Surrogate-model predictions

According to surrogate r2SCAN+rVV10, zirconium digermanide (010) on top of trinickel silicide (100) has a work of separation of 4.34 J/m².
According to surrogate r2SCAN+rVV10, Fd-3m ZrMo2(100) on P42/nmc ZrO2(100) (remark: this method failed a lab check: work of separation) has a work of separation of 2.38 J/m².
According to surrogate r2SCAN+rVV10, V2GaC(0001) on top of niobium(110) has a work of separation of 5.05 J/m².
At the surrogate r2SCAN+rVV10 level, Ag2BaSnS4(010) on top of magnesium dititanate (001) shows a work of separation of 0.38 J/m².
At the surrogate r2SCAN+rVV10 level, NdHg(110) on top of gallium fluoride (01-12) (remark: this method failed a lab check: work of separation) shows a work of separation of 1.94 J/m².
At the surrogate r2SCAN+rVV10 level, Pmmm KAuO2(011) on R3c LiNbO3(11-20) shows a work of separation of 0.87 J/m².
According to surrogate r2SCAN+rVV10, Sc3InN(100) on top of tin(110) has a work of separation of 2.08 J/m².
At the surrogate r2SCAN+rVV10 level, YAg(100) on top of Gd3GaO6(110) (remark: this method failed a lab check: work of separation) shows a work of separation of 2.16 J/m².
At the surrogate r2SCAN+rVV10 level, Nb3Si2(110) on top of trigonal lanthanum oxide (0001) (remark: this method failed a lab check: work of separation) shows a work of separation of 1.75 J/m².
At the surrogate r2SCAN+rVV10 level, hexagonal cobalt(0001) on top of CoSn(0001) shows a work of separation of 3.88 J/m².
According to surrogate r2SCAN+rVV10, titanium trialuminide (001) on top of ErMg(111) has a work of separation of 2.66 J/m².
At the surrogate r2SCAN+rVV10 level, I4/mcm Nb5Si3(100) on Fm-3m Cu(100) shows a work of separation of 3.65 J/m².
At the surrogate r2SCAN+rVV10 level, Si-ended trimolybdenum silicide (110) covered by cobalt(0001) (remark: this method has passed no lab check, and failed one on pairs that react) shows a work of separation of 3.93 J/m².
At the surrogate r2SCAN+rVV10 level, tungsten monoboride (001) on top of lead bromide (101) (remark: this method failed a lab check: work of separation) shows a work of separation of 0.64 J/m².
At the surrogate r2SCAN+rVV10 level, Fm-3m LaSe(100) on R-3m Ti8C5(01-12) shows a work of separation of 1.43 J/m².
At the surrogate r2SCAN+rVV10 level, lanthanum hexaboride (111) covered by platinum(111) (remark: this method has passed no lab check, and failed one on pairs that react) shows a work of separation of 3.28 J/m².
At the surrogate r2SCAN+rVV10 level, palladium silicide (11-21) on top of ditellurium pentoxide (001) (remark: this method failed a lab check: work of separation) shows a work of separation of 1.43 J/m².
According to surrogate r2SCAN+rVV10, Pmmn Cu3Sn(021) on Fm-3m CsH(100) (remark: this method failed a lab check: work of separation) has a work of separation of 0.81 J/m².
At the surrogate r2SCAN+rVV10 level, Nb3Te(111) on top of Zr2Se(010) shows a work of separation of 2.93 J/m².
According to surrogate r2SCAN+rVV10, chrome carbide (001) on top of titanium monoboride (001) has a work of separation of 4.92 J/m².
At the surrogate r2SCAN+rVV10 level, TbZn(110) on top of dinickel silicide (001) shows a work of separation of 3.65 J/m².
At the surrogate r2SCAN+rVV10 level, Pm-3m LuPd(110) on P42/mmc PtS(101) (remark: this method failed a lab check: work of separation) shows a work of separation of 2.98 J/m².
According to surrogate r2SCAN+rVV10, P-3m1 MgI2(01-11) on Pnma BaBr2(001) has a work of separation of 0.29 J/m².
At the surrogate r2SCAN+rVV10 level, F-43m GaN(110) on Cc Ga2Se3(010) shows a work of separation of 0.86 J/m².
At the surrogate r2SCAN+rVV10 level, strontium molybdate (112) covered by strontium(111) (remark: this method failed a lab check: a work of adhesion's change between two substrates) shows a work of separation of 0.91 J/m².
According to surrogate r2SCAN+rVV10, vanadium aluminum carbide (0001) on top of gallium phosphate (0001) (remark: this method failed a lab check: work of separation) has a work of separation of 3.05 J/m².
At the surrogate r2SCAN+rVV10 level, BaNb4O6(001) on top of osmium diphosphide (101) (remark: this method failed a lab check: work of separation) shows a work of separation of 1.63 J/m².
According to surrogate r2SCAN+rVV10, tantalum trisulfide (10-2) on top of zirconium monotelluride (11-20) has a work of separation of 0.8 J/m².
According to surrogate r2SCAN+rVV10, ruthenium(10-10) on top of Pd3Te2(110) has a work of separation of 3.2 J/m².
At the surrogate r2SCAN+rVV10 level, nickel bromide (0001) on top of iron diphosphide (010) shows a work of separation of 0.26 J/m².
At the surrogate r2SCAN+rVV10 level, molybdenum disilicide (001) on top of CaTi2O4(010) shows a work of separation of 2.7 J/m².
At the surrogate r2SCAN+rVV10 level, HoTl(111) on top of scandium monoselenide (100) shows a work of separation of 1.16 J/m².